Machine-learning estimates, not calculations

Calculations on a Cl substitutional on N next to a Ga interstitial in GaN with estimated HSE yield a binding energy (positive if they attract) (Fermi level at the conduction band's bottom) of 0.68 eV.
Calculations on a Nb substitutional on Sn next to a Si substitutional on Sn in rutile SnO2 with ML-HSE yield a binding energy (positive if they attract) (Fermi level at mid-gap) of 0.23 eV.
Calculations on a N substitutional on O next to Cr at an interstitial site in β-Ga2O3 with ML-HSE yield a binding energy (positive if they attract) (Fermi level at the host's own trapped hole's level) of -2.87 eV.
With ML-predicted HSE, we obtain for a Nb substitutional on Zr next to a W substitutional on Zr in monoclinic ZrO2 (space group #14) (remark: shallow levels aren't counted) a transition level above valence band (+1/0) of 3.78 eV.